* tetragonal CaHCl(001)/orthorhombic CsS(011) interface: ML-r2SCAN+rVV10 with HSE06 band edges VBO (CaHCl relative to CsS) -3.8 eV
* trigonal BaZnO2(10-10)/rhombohedral NaBiO3(0001) interface: ML-r2SCAN+rVV10 with HSE06 band edges VBO (BaZnO2 relative to NaBiO3) 1.9 eV
* cubic PbSe(110)/SiC(110) (F-43m) interface: ML-r2SCAN+rVV10 with HSE06 band edges VBO (PbSe relative to SiC) 1.1 eV
* Pm-3m Ca3PN(110) on F-43m ErAuSn(100): ML-r2SCAN+rVV10 with HSE06 band edges (remark: 4f levels left out) VBO (Ca3PN relative to ErAuSn) -0.6 eV
* orthorhombic MgB7(011)/orthorhombic ScAlN2(010) [wurtzite (10-10)] interface: ML-r2SCAN+rVV10 with HSE06 band edges VBO (MgB7 relative to ScAlN2) 1.5 eV
* orthorhombic Ag2BaSnSe4(001)/cuprite Cu2O(110) interface: ML-r2SCAN+rVV10 with HSE06 band edges VBO (Ag2BaSnSe4 relative to Cu2O) 0.6 eV
* orthorhombic Bi2GeO5(100)/orthorhombic Ta3N5(023) interface: ML-r2SCAN+rVV10 with HSE06 band edges VBO (Bi2GeO5 relative to Ta3N5) -1.6 eV
* cubic SrZrO3(100)/monoclinic Ba2ZnO3(001) interface: ML-r2SCAN+rVV10 with HSE06 band edges VBO (SrZrO3 relative to Ba2ZnO3) 0.1 eV
* P41212 SiO2(100) on P-4m2 AlGaAs2(001) [zincblende (100)], fit 3: ML-r2SCAN+rVV10 with HSE06 band edges VBO (SiO2 relative to AlGaAs2) -3.4 eV
* rhombohedral RbNdO2(0001)/monoclinic As2Te3(001) interface: ML-r2SCAN+rVV10 with HSE06 band edges (remark: 4f levels left out) VBO (RbNdO2 relative to As2Te3) -0.1 eV
* I-42m Ag2ZnSnS4(001) on Pbam Bi2Al4O9(001): ML-r2SCAN+rVV10 with HSE06 band edges VBO (Ag2ZnSnS4 relative to Bi2Al4O9) 1.2 eV
* F-43m AlSb(110) on Fm-3m CaSe(100): ML-r2SCAN+rVV10 with HSE06 band edges VBO (AlSb relative to CaSe) 1.3 eV
* tetragonal CaHCl(001)/cubic BP(110) interface: ML-r2SCAN+rVV10 with HSE06 band edges VBO (CaHCl relative to BP) -1.3 eV
* P2/c Lu2WO6(100) on R-3c TeO3(01-12): ML-r2SCAN+rVV10 with HSE06 band edges VBO (Lu2WO6 relative to TeO3) 1.1 eV
* tetragonal AlInAs2(100) [zincblende (110)]/tetragonal ZrO2(001) interface: ML-r2SCAN+rVV10 with HSE06 band edges VBO (AlInAs2 relative to ZrO2) 4.0 eV
* hexagonal GaN(11-20)/rhombohedral RbTbS2(10-14) interface: ML-r2SCAN+rVV10 with HSE06 band edges (remark: 4f levels left out) VBO (GaN relative to RbTbS2) 0.0 eV